crystal	symmetry	system	method	remark	result
Y12Co2Sn7Ir5Pd4	R3	-	ML-r²SCAN	-	plasma frequency 1.80 eV
Hf2Nb9Tc	Pmma	-	ML-r²SCAN	-	ΔEf -0.05 eV/atom
Mg2OsIn	Fm-3m	Mg hopping between interstitial positions, path: the easiest	ML-r2SCAN on a learned potential's paths	-	activation barrier for hopping 0.30 eV
amorphous B0.6Hf0.4O1.46N0.16 on GaN	-	-	ML-r2SCAN with hybrid band edges	a learned potential made the glass; this method failed a lab check	conduction band offset (B0.6Hf0.4O1.46N0.16 minus GaN) 2.86 eV
ErMg8Sc3Ga4O20	Pbam	-	ML-HSE06	-	optical permittivity ε_opt 3.42
Rb2PbTe3O12	R-3m	-	ML-r²SCAN	-	ΔEf -1.32 eV/atom
ScTa3O9	C2/c	-	ML-HSE06	-	estimated band gap 5.76 eV
BaPdS2(110)/tin tungstate (010)	-	-	ML-r2SCAN+rVV10 with HSE06 band edges	-	VBO (BaPdS2 − SnWO4) 0.55 eV
Ba2ZnN2(101)/rhombohedral alumina(01-12)	-	-	ML-r2SCAN+rVV10 with HSE06 band edges	-	VBO (Ba2ZnN2 − Al2O3) 3.14 eV
Sr2LiYTlAgF12	P-31c	-	ML-HSE06	-	optical permittivity ε_opt 2.30
RbNa4EuGa2I11	C2/m	-	ML-r2SCAN+rVV10	-	hole effective mass 33 m₀
Cd6FeRhO9	C2	-	ML-r2SCAN+U	-	bulk modulus 143 GPa
Al0.74B0.17Li0.09O1.41 glass	-	-	ML-r2SCAN+rVV10	a learned potential made the glass	modulus of elasticity 130 GPa
Cu9SiLa3Se12	Cmm2	-	ML-r²SCAN	-	ΔEf -0.89 eV/atom
cadmium(0001) on top of lanthanum indate (010)	-	-	ML-r2SCAN+rVV10 with HSE06 band edges	-	Schottky barrier Φn 1.60 eV
MgInAsTe	Pca21	-	ML-r2SCAN+rVV10	without LO-TO splitting	top zone-centre optical mode 280 cm-1